Surrogate-model predictions

At the ML-estimated r2SCAN+rVV10 level, ErSb(100)/AlN(10-10) (remark: this method failed a lab check: work of separation) shows a W_sep of 1.19 J m⁻².
According to ML-estimated r2SCAN+rVV10, Nb6C5(110)/Ag2BaSnSe4(010) (remark: this method failed a lab check: work of separation) has a W_sep of 2.12 J m⁻².
At the ML-estimated r2SCAN+rVV10 level, HfPdSn(110)/Cu2GeS3(010) shows a W_sep of 1.95 J m⁻².
At the ML-estimated r2SCAN+rVV10 level, YMg(110)/Li3Sb(110) (remark: this method failed a lab check: work of separation) shows a W_sep of 1.32 J m⁻².
According to ML-estimated r2SCAN+rVV10, LaCd(110)/Ta2GaC(0001) has a W_sep of 3 J m⁻².
According to ML-estimated r2SCAN+rVV10, BaO2(001)/MgSiAs2(001) has a W_sep of 0.38 J m⁻².
At the ML-estimated r2SCAN+rVV10 level, RbLuO2(0001)/cubic C(111) shows a W_sep of 0.54 J m⁻².
At the ML-estimated r2SCAN+rVV10 level, PrMg2(110)/Rh2S3(010) (remark: this method failed a lab check: work of separation) shows a W_sep of 3.21 J m⁻².
At the ML-estimated r2SCAN+rVV10 level, Hf2Si(101)/ZrS2(0001) (remark: this method failed a lab check: work of separation) shows a W_sep of 1.54 J m⁻².
At the ML-estimated r2SCAN+rVV10 level, Im-3m Nb(100) on P21/m TaSe3(10-1) shows a W_sep of 2.68 J m⁻².
According to ML-estimated r2SCAN+rVV10, ZrH2(101)/HfSi2(010) has a W_sep of 2.64 J m⁻².
According to ML-estimated r2SCAN+rVV10, ZrB12(100)/Si(100) (remark: this method failed a lab check: work of separation) has a W_sep of 2.86 J m⁻².
According to ML-estimated r2SCAN+rVV10, Pnma Ni3B(001) on I4/mmm Li2CN2(101) (remark: this method failed a lab check: work of separation) has a W_sep of 1.12 J m⁻².
According to ML-estimated r2SCAN+rVV10, TiW(100) [bcc (100)]/ScAs(100) has a W_sep of 2.2 J m⁻².
According to ML-estimated r2SCAN+rVV10, LaAsTe(001)/cubic SrZrO3(100) has a W_sep of 1.43 J m⁻².
At the ML-estimated r2SCAN+rVV10 level, hexagonal Co(0001)/LaTe(100) shows a W_sep of 2.06 J m⁻².
According to ML-estimated r2SCAN+rVV10, Co(0001) on Ta2C(0001) (anti-CdI2 structure) (remark: this method has passed no lab check, and failed one on pairs that react) has a W_sep of 5.59 J m⁻².
According to ML-estimated r2SCAN+rVV10, CdP2(100)/AlGaAs2(100) [zincblende (110)] has a W_sep of 1.05 J m⁻².
According to ML-estimated r2SCAN+rVV10, WC(11-20)/NaCl(110) (remark: this method failed a lab check: work of separation) has a W_sep of 0.65 J m⁻².
According to ML-estimated r2SCAN+rVV10, IrO2(100)/Nb3B2(110) has a W_sep of 5.69 J m⁻².
According to ML-estimated r2SCAN+rVV10, hexagonal MoTe2(0001)/TbAsO4(100) has a W_sep of 0.34 J m⁻².
At the ML-estimated r2SCAN+rVV10 level, I4/mmm SnF4(001) on P4/nmm LaOCl(001) shows a W_sep of 0.53 J m⁻².
At the ML-estimated r2SCAN+rVV10 level, Ta2N(10-10)/BeSe(100) (remark: this method failed a lab check: work of separation) shows a W_sep of 2.71 J m⁻².
According to ML-estimated r2SCAN+rVV10, Co(0001) in contact with SrVO3(110) (remark: this method has passed no lab check, and failed one on pairs that react) has a W_sep of 1.53 J m⁻².
At the ML-estimated r2SCAN+rVV10 level, I-42m Cu2WS4(001) on C2221 Y3TaO7(010) shows a W_sep of 0.53 J m⁻².
At the ML-estimated r2SCAN+rVV10 level, K2SiF6(110)/TlBr(110) shows a W_sep of 0.35 J m⁻².
According to ML-estimated r2SCAN+rVV10, NiO(100)/Sr2ZnN2(001) has a W_sep of 0.94 J m⁻².
According to ML-estimated r2SCAN+rVV10, ScGe(010)/Ta2Si(101) has a W_sep of 2.93 J m⁻².
According to ML-estimated r2SCAN+rVV10, TaSi2(0001)/ZrRu(111) has a W_sep of 4.85 J m⁻².
At the ML-estimated r2SCAN+rVV10 level, FeRh(100)/K2HgO2(001) (remark: this method failed a lab check: work of separation) shows a W_sep of 0.52 J m⁻².
At the ML-estimated r2SCAN+rVV10 level, ZrN(100)/NiS(10-11) shows a W_sep of 2.06 J m⁻².
According to ML-estimated r2SCAN+rVV10, Ir4Si5(100)/V2O5(001) (remark: this method failed a lab check: work of separation) has a W_sep of 1.76 J m⁻².